A fitted model's guesses for materials that may not exist (not simulated directly)

| Crystal | Symmetry | Method | Absorptive part of the interband relative permittivity at 0.75 eV |
|---|---|---|---|
| Hf6Sn2C | Fm-3m | ML-r²SCAN | 48.4 |
| Y3Rh2Os | P4/mmm | ML-r²SCAN | 48.3 |
| CaTiSbN | P63mc | ML-r²SCAN | 24.6 |
| Mg8CoCu2 | C2/m | ML-r²SCAN | 61 |
| CuTc2Se4 | Fd-3m | ML-r²SCAN | 10.1 |
| Sb2Pt5Si | I4/mmm | ML-r²SCAN | 38.8 |
| PtNSn4 | P4/mmm | ML-r²SCAN | 31.2 |
| Ta2Co3Pd2Rh5 | Pm-3m | ML-r²SCAN | 48.2 |
| La4Au3Ga | P4/mmm | ML-r²SCAN | 45.3 |
| Sc4Cu5Al | P4/mmm | ML-r²SCAN | 40.1 |
| TiCuSn | Pnma | ML-r²SCAN | 32.8 |
| CsNi5As3 | Cmcm | ML-r²SCAN | 38.4 |
| Zr2NiSb2 | C2/m | ML-r²SCAN | 41.4 |
| Sc2HfIn3 | P-3m1 | ML-r²SCAN | 31.5 |
| Mg6Zr5Nb4Au6 | P1 | ML-r²SCAN | 54 |
| TiPdIn | I4mm | ML-r²SCAN | 32.0 |
| ThGe | Pnma | ML-r²SCAN | 47.0 |
| La3ErSe4 | R-3m | ML-r2SCAN+rVV10 | 5.05 |
| MgNi5Ga2 | I4/mmm | ML-r²SCAN | 46.5 |
| Ag5Ga6 | Cmmm | ML-r²SCAN | 88 |
| MgMnNb3Se2N6 | R3m | ML-r²SCAN | 8.3 |
| ScPdNi2 | Cmcm | ML-r²SCAN | 34.2 |
| TiSeC | P3m1 | ML-r²SCAN | 16.4 |
| Pr3Sc2TaC2Br7 | P-3m1 | ML-r²SCAN | 3.01 |